Sc2InFe (space group Imma)
functional: ML-DFT-r2SCAN
intraband plasma frequency: 3.61 eV

1L SnO on a Ca2N electrode
functional: ML-r²SCAN+rVV10
ideal work of separation (unrelaxed): 1.30 J m⁻²

cubic PbTiO3(110) with a trigonal SnSe2(0001) overlayer
functional: ML-r²SCAN+rVV10 with HSE06 band edges
valence band offset Ev(film) − Ev(substrate): -0.31 eV

YHfAu2Ga2 (space group P-6m2)
functional: ML-DFT-r2SCAN
shear modulus: 59 GPa

Ba4Li2AgBiTe4 (space group Imm2)
functional: ML-r²SCAN+rVV10
formation enthalpy: -1.51 eV per atom

SrZrxTi1−xO3 (x = 0.5)/La0.5Y0.5Sc0.5In0.5O3 grown on LaScO3(001)
functional: an ML model of a dielectric-dependent hybrid+SOC
remark: this method failed a lab check
valence band offset Ev(first layer) − Ev(second layer): -0.04 eV

Ir3TiNb4O12N4 (space group P1)
functional: ML-DFT-HSE06
remark: without LO-TO splitting
ω_max(Γ): 920 1/cm

amorphous Bi61Nb24Cr10Al5 oxide
functional: ML-r²SCAN+rVV10
remark: a learned potential made the glass
energy of formation ΔEf: -2.01 eV per atom

BaZnF4 (space group I4/mcm)
functional: ML-DFT-r2SCAN
shear modulus: 16.5 GPa

Ir3Cd8 (space group R-3m)
functional: ML-DFT-r2SCAN
resistivity ρ at 300 K: 23.2 μΩ cm

LaPtSiN (space group P4/nmm), (001)-oriented surface
functional: ML-DFT-r2SCAN
γ_surf: 1.19 J m⁻²

FeNiGe2BO6 (space group Pnma)
functional: ML-r²SCAN+U and HSE06
static dielectric constant ε0: 9.6

GaAs/Zn0.25Cd0.375Mg0.375S grown on GaAs(001)
functional: ML-HSE06+SOC
remark: this method failed a lab check
conduction band offset Ec(second layer) − Ec(first layer): -0.04 eV

AlAs/Zn0.1875Mg0.8125S0.875Se0.125 grown on GaAs(110)
functional: ML-HSE06+SOC
remark: this method failed a lab check
valence band offset Ev(first layer) − Ev(second layer): 1.90 eV

ordered MgSe0.2S0.8 (space group I4/mmm), N replacing S
functional: ML-r²SCAN with HSE06 band edges
remark: further charges may be stable
transition level ε(+/0) measured from the VBM: 0.44 eV

GeSi8C9 (space group P3m1), (11-20)-oriented surface, from the bulk band edges
functional: ML-DFT-HSE06
VBM depth below vacuum: 6.24 eV

LaThCo3Si4 (space group P-6m2)
functional: ML-DFT-r2SCAN
remark: without LO-TO splitting
ω_max(Γ): 408 1/cm

BaGe(PO4)2 (space group C2/m), As replacing Ge, defect formation energy minimized over growth conditions
functional: ML-r²SCAN with HSE06 band edges
remark: further charges may be stable
formation energy (EF = Eg/2): 0.75 eV

tetragonal yttrium pyrogermanate, neutral Ge vacancy, germanium-rich environment
functional: ML-DFT-r2SCAN
energy of formation: 9.34 eV

MgS1−xTex (x = 0.8125)/CdxMg1−xTe (x = 0.5625) grown on Zn0.125Cd0.875Te(001)
functional: ML-HSE06+SOC
remark: this method failed a lab check
valence band offset Ev(first layer) − Ev(second layer): -0.36 eV

1L MoSSe (S side down) on a RuAl(110) electrode
functional: ML-r²SCAN+rVV10
ideal work of separation (unrelaxed): 1.64 J m⁻²

PtSn7W8O32 (space group C2), (001) surface, from the bulk band edges
functional: ML-DFT-HSE06
VBM depth below vacuum: 6.38 eV

MnAuTeI (space group Pmma), (011)-oriented surface
functional: ML-r²SCAN+rVV10
γ_surf: 0.30 J m⁻²

Cmcm ScSi(010) on I-42d CuGaTe2(110)
functional: ML-r²SCAN+rVV10 with HSE06 band edges
remark: this method failed a lab check
n-type Schottky barrier height: 0.80 eV